The numbers that follow are not calculations or measurements: all are machine-learned estimates of what the specified method would give. Some random noise has been added.

For diamond containing Cl on a host lattice site and the C monovacancy as nearest neighbours, the pair stabilization energy (energy saved by combining two neutral defects into a neutral complex) expected from ML-estimated HSE06 is 10.52 eV.
Applied to an interstitial Cl atom paired with an extra Ti atom between lattice sites at nearest-neighbour distance in fluorite CeO2, ML-estimated HSE06 gives the pair stabilization energy (energy saved by combining two neutral defects into a neutral complex) as 3.08 eV.
For reference, the ML-estimated HSE06 binding energy (separated minus paired, all defects neutral) for the B_i defect adjacent to Ag at an interstitial site in CaF2 (Fm-3m) is about 1.7 eV.
Entry for an added Na atom on top of the layer in the first coordination shell of a single Mg atom replacing Mo in monolayer MoS2 (remark: all defects neutral): ML-estimated HSE06 defect-pair binding energy = 1.9 eV.
Turning to the nearest-neighbour pair of the C_i defect and a single Au interstitial in anatase TiO2, the ML-estimated HSE06 pair binding energy (neutral charge states, negative if unbound) amounts to about 0.7 eV.
The ML-estimated HSE06 number for the neutral complex binding energy of zinc-blende ZnSe containing the Ag-on-Zn substitution and a single Co interstitial as nearest neighbours is 2.7 eV.
Checked the ML-estimated HSE06 defect-pair binding energy (all species neutral, positive for attraction) for interstitial Cu and interstitial Pt in adjacent positions in the litharge-type SnO lattice and got about 1.1 eV.
Next is the 1NN complex of the V_Se defect with one Ni atom adsorbed on the sheet in monolayer MoSe2 (remark: all defects neutral), where ML-estimated HSE06 puts the defect-defect binding energy at 2.2 eV.
At the ML-estimated HSE06 level, the binding energy for Sr occupying one Ga site adjacent to vanadium on the Ga sublattice in GaN (remark: all defects neutral) is 3.5 eV.
[ML-estimated HSE06] The neutral binding energy (referenced to the two isolated neutral defects, positive if pairing is favoured) for a pair of adjacent defects in monolayer MoTe2 comprising a single Co adatom and the C-on-Mo substitution is 2.49 eV.
For an interstitial N atom with the Mn interstitial as its nearest neighbour in Al2O3 (C2/m), ML-estimated HSE06 gives the binding energy (neutral pair relative to its separate neutral parts, positive if bound) as about 5.9 eV.
For an interstitial Ti atom with S on the N sublattice as its nearest neighbour in BN (F-43m), we find the ML-estimated HSE06 neutral binding energy (referenced to the two isolated neutral defects, positive if pairing is favoured) to be about 0.3 eV.
According to ML-estimated HSE06, the neutral-pair binding energy for bulk 2H-WSe2 containing the Bi-on-W substitution and an extra Zn atom between lattice sites as nearest neighbours equals 1.70 eV.
The value we adopt for the ML-estimated HSE06 pairing energy (isolated neutral defects minus neutral pair, positive if bound) of a defect pair in wurtzite GaN with the Zn interstitial next to one Fe atom in place of a host Ga atom is 2.5 eV.
Within the ML-estimated HSE06 approximation, the pair binding strength (energy by which the neutral pair lies below its separate neutral constituents) for the first-neighbour pair formed by the Sc adatom and Sn occupying one W site in monolayer WSe2 takes the value 2.98 eV.
Based on ML-estimated HSE06, the pair binding energy for a defect pair in CaF2 (Fm-3m) with a single F vacancy next to Mo occupying one Ca site (remark: all defects neutral) is estimated at -0.37 eV.
With the ML-estimated HSE06 functional, the pair binding energy (neutral charge states, negative if unbound) for Si on the Mo sublattice with As at a site normally held by Mo as its nearest neighbour in monolayer MoTe2 works out to 1.2 eV.
